Learned estimates of DFT results (not calculations).

Q: What does ML-r2SCAN meta-GGA give for Al2Ga6Cu2Sn (space group I2_12_12_1)?
A: The free-carrier plasma frequency is 5.5 eV.